Estimates for ideal, clean interfaces

[ML-r2SCAN+rVV10] TaC(100) [Fm3̄m] on top of Mo(111) [Im3̄m]: work of separation = 3.3 J/m²
[ML-r2SCAN+rVV10] Ga₂S₃(010) [Cc] on top of LaCuO₂(011̄2) [R3̄m]: work of separation = 0.7 J/m²
[ML-r2SCAN+rVV10] Zr₃Te(100) [I4̄] on top of CuAlO₂(101̄0) [P6₃/mmc] (remark: this method failed a lab check: work of separation): work of separation = 1.8 J/m²
[ML-r2SCAN+rVV10] P63/mmc Ru2B3(10-12) on P4mm BaTiO3(100) (remark: this method failed a lab check: work of separation): work of separation = 2.5 J/m²
[ML-r2SCAN+rVV10] P63/mmc Co(10-11) on P3221 SiO2(01-11) (remark: this method failed a lab check: work of separation): work of separation = 1.8 J/m²
[ML-r2SCAN+rVV10] Pm-3m ErMg(110) on I222 Ag2BaSnSe4(001) (remark: this method failed a lab check: work of separation): work of separation = 2.1 J/m²
[ML-r2SCAN+rVV10] CoGa(110) [Pm3̄m] on top of Ti₈Se₃(201̄) [C2/m]: work of separation = 3.7 J/m²
[ML-r2SCAN+rVV10] Pd₂₀Te₇(112̄0) [R3̄] on top of ZrTe(101̄1) [P6̄m2]: work of separation = 2.4 J/m²
[ML-r2SCAN+rVV10] Nb(110) [Im3̄m] on top of FeGa₃(001) [P4₂/mnm] (remark: this method failed a lab check: work of separation): work of separation = 3.5 J/m²
[ML-r2SCAN+rVV10] Ni₂Si(001) [Pnma] on top of V₃B₂(100) [P4/mbm]: work of separation = 5.2 J/m²
[ML-r2SCAN+rVV10] Pnma MoO3(100) on F-43m Li2AgSb(110): work of separation = 1.2 J/m²
[ML-r2SCAN+rVV10] FeNi₃(100) [Pm3̄m] on top of Cs₂TeCl₆(100) [Fm3̄m] (remark: this method failed a lab check: work of separation): work of separation = 0.4 J/m²
[ML-r2SCAN+rVV10] Mo(100) [Im3̄m] on top of AgYTe₂(100) [P4̄2₁m] (remark: this method failed a lab check: work of separation): work of separation = 2.2 J/m²
[ML-r2SCAN+rVV10] Pm-3n Cr3Si(111) on P63mc ZnO(10-10) (remark: this method failed a lab check: work of separation): work of separation = 3.1 J/m²
[ML-r2SCAN+rVV10] AuSn₄(010) [Ccce] on top of ZrMo₂(111) [Fd3̄m]: work of separation = 3.6 J/m²
[ML-r2SCAN+rVV10] YSi₂(103) [I4₁/amd] on top of LaSe(100) [Fm3̄m]: work of separation = 1.1 J/m²
[ML-r2SCAN+rVV10] P213 PdGa(100) on P-3m1 Li2CeP2(0001) (remark: this method failed a lab check: work of separation): work of separation = 1.2 J/m²
[ML-r2SCAN+rVV10] PtSi(011) covered by W(110) (remark: this method has passed no lab check, and failed one on pairs that react): work of separation = 3.8 J/m²
[ML-r2SCAN+rVV10] C2/c Ta6S(001) on P2/c ScTaO4(010) (remark: this method failed a lab check: work of separation): work of separation = 1.9 J/m²
[ML-r2SCAN+rVV10] K₂O(110) [Fm3̄m] on top of BP(110) [F4̄3m]: work of separation = 1.2 J/m²
[ML-r2SCAN+rVV10] 4H-type SiC(101̄0) covered by Fe(110) (remark: this method failed its lab check): work of separation = 3.7 J/m²
[ML-r2SCAN+rVV10] HfIr₃(100) [Pm3̄m] on top of RuS₂(100) [Pa3̄] (remark: this method failed a lab check: work of separation): work of separation = 3.5 J/m²
[ML-r2SCAN+rVV10] Ti-terminated PbTiO₃(100) covered by Pb(111) (remark: this method failed a lab check: a work of adhesion's change between two substrates): work of separation = 0.5 J/m²
[ML-r2SCAN+rVV10] TaSi₂(101̄0) [P6₄22] on top of ScAlN₂(110) [Pmc2₁] [wurtzite (10-10)] (remark: this method failed a lab check: work of separation): work of separation = 2.9 J/m²
[ML-r2SCAN+rVV10] AlGaAs₂(100) [P4̄m2] [zincblende (110)] on top of C(100) [Fd3̄m]: work of separation = 3.1 J/m²
[ML-r2SCAN+rVV10] SrMg₂Bi₂(101̄1) [P3̄m1] on top of CaCd₂Sb₂(101̄1) [P3̄m1]: work of separation = 1 J/m²
[ML-r2SCAN+rVV10] Cd(0001) [P6₃/mmc] on top of PdGa(100) [P2₁3]: work of separation = 1.7 J/m²
[ML-r2SCAN+rVV10] zinc blende-type BN(110) covered by Sc(0001) (remark: this method failed its lab check): work of separation = 2.6 J/m²
[ML-r2SCAN+rVV10] Pd₂Ge(101̄0) [P6̄2m] on top of LaSe(100) [Fm3̄m]: work of separation = 2.1 J/m²
[ML-r2SCAN+rVV10] WTe₂(001) [Pmn2₁] on top of Ti₂InN(101̄0) [P6₃/mmc]: work of separation = 0.7 J/m²
[ML-r2SCAN+rVV10] ZnAl₂O₄(110) [Fd3̄m] on top of BaZrO₃(110) [Pm3̄m]: work of separation = 2.9 J/m²
[ML-r2SCAN+rVV10] Ni₃C(112̄3) [R3̄c] on top of ZrSi₂(021) [Cmcm]: work of separation = 4.1 J/m²